Machine-learning estimates, not calculations

tetragonal Sr4As2O(101) covered by orthorhombic PtGe(101) by ML-r²SCAN+rVV10 (remark: this method failed a lab check: work of separation) -> separation work 1.49 J/m^2
413 MAX phase AlTi4N3(0001) covered by hexagonal VB2(10-11) by ML-r²SCAN+rVV10 -> separation work 4.97 J/m^2
rhombohedral NaRhO2(10-14) covered by α-V3S(110) by ML-r²SCAN+rVV10 (remark: this method failed a lab check: work of separation) -> separation work 3.15 J/m^2
cubic Cu3NbS4(110) covered by cubic CoSi2(110) by ML-r²SCAN+rVV10 (remark: this method failed a lab check: work of separation) -> separation work 1.24 J/m^2
trigonal Te(10-10) covered by hexagonal BaAgP(10-10) by ML-r²SCAN+rVV10 -> separation work 0.75 J/m^2
rhombohedral BaNiF6(10-10) covered by hexagonal Tc(0001) by ML-r²SCAN+rVV10 (remark: this method failed a lab check: work of separation) -> separation work 1.96 J/m^2
cubic ScPt3(110) covered by hexagonal Co(10-10) by ML-r²SCAN+rVV10 -> separation work 4.32 J/m^2
tetragonal CuAl2(211) covered by bcc V(110) by ML-r²SCAN+rVV10 -> separation work 4.28 J/m^2
tetragonal Pd4Se(100) covered by orthorhombic Ru5Si3(100) by ML-r²SCAN+rVV10 -> separation work 3.99 J/m^2
zinc-blende BeTe(110) covered by monoclinic Pt5Se4(001) by ML-r²SCAN+rVV10 (remark: this method failed a lab check: work of separation) -> separation work 0.47 J/m^2
Im-3m Nb(100) on P63/mmc Be(10-10) by ML-r²SCAN+rVV10 -> separation work 4.16 J/m^2
Fd-3m YPt2(110) on Fm-3m ScB12(110) by ML-r²SCAN+rVV10 -> separation work 4.04 J/m^2
tetragonal Ti5Se4(100) covered by hexagonal Pd2Ge(10-10) by ML-r²SCAN+rVV10 -> separation work 1.34 J/m^2
trigonal MgCl2(0001) covered by NaTl-type LiGa(111) by ML-r²SCAN+rVV10 (remark: this method failed a lab check: work of separation) -> separation work 0.19 J/m^2
P-6m2 WN(10-10) on Fm-3m PbTe(100) by ML-r²SCAN+rVV10 (remark: this method failed a lab check: work of separation) -> separation work 0.52 J/m^2
orthorhombic Cs2Se3(110) covered by trigonal ZrTe2(0001) by ML-r²SCAN+rVV10 (remark: this method failed a lab check: work of separation) -> separation work 0.28 J/m^2